These calculated values have been blurred a little, so none is exact

{"compound": "HfZrO4", "space_group": "Pc", "system": "complex of La on the Hf sublattice and one Y atom in place of a host Hf atom at nearest-neighbour separation, an ordered alloy", "method": "approximate HSE06", "thermodynamic 0/-2 level above the valence band [eV]": 0.88}
{"compound": "HfO2", "space_group": "Pca21", "system": "one Mg atom in place of a host Hf atom next to one Mg atom in place of a host Hf atom", "method": "approximate HSE06", "remark": "the host may rearrange around Mg_Hf–Mg_Hf(0)", "E(0/-2) − E_VBM [eV]": 1.83}
{"compound": "wurtzite GaN", "space_group": "P63mc", "system": "F at an interstitial site paired with H at an interstitial site at nearest-neighbour distance", "method": "approximate HSE06", "remark": "F_i–H_i(+2) can rearrange into a lower defect; F_i–H_i can rearrange into a lower defect", "ε(+2/+1) referenced to the valence band edge [eV]": -0.18}
{"compound": "wurtzite ZnO", "space_group": "P63mc", "system": "complex of Ga substituting for Zn and N at an O site", "method": "approximate HSE06", "+1/0 level relative to the VBM [eV]": 0.4}
{"compound": "theta-Al2O3", "system": "substitutional Hf on the Al sublattice", "method": "approximate HSE06", "+1/0 level relative to the VBM [eV]": 5.34}
{"compound": "hafnon, HfSiO4", "system": "nearest-neighbor pair of Ti replacing a Hf atom and a Si atom occupying a Hf site", "method": "approximate HSE06", "+1/0 charge-state transition energy above the VBM [eV]": 0.53}
{"compound": "beta-Si3N4", "system": "vacant silicon site beside a carbon atom occupying a silicon site", "method": "approximate HSE06", "remark": "the host may rearrange around C_Si–v_Si(-1); C_Si–v_Si can rearrange into a lower defect", "ε(0/-1) referenced to the valence band edge [eV]": 1.71}
{"compound": "m-ZrO2", "system": "complex of a N_O substitution and substitutional N on the O sublattice", "method": "approximate HSE06", "thermodynamic +4/+3 level above the valence band [eV]": 1.16}
{"compound": "cubic BAs", "space_group": "F-43m", "system": "nearest-neighbour pair of an extra H atom between lattice sites and As substituting for B", "method": "approximate HSE06", "thermodynamic charge transition level (+1/0) from the valence band [eV]": 1.19}
{"compound": "bixbyite Y2O3", "system": "complex of Ca substituting for Y and the Zr_Y substitutional defect at nearest-neighbour separation", "method": "approximate HSE06", "energy of the +1/0 transition above the valence band top [eV]": 0.47}
{"compound": "bixbyite In2O3", "space_group": "Ia-3", "system": "nearest-neighbor pair of a H_i interstitial and molybdenum in place of one indium atom", "method": "approximate HSE06", "ε(+4/+3) referenced to the valence band edge [eV]": 1.46}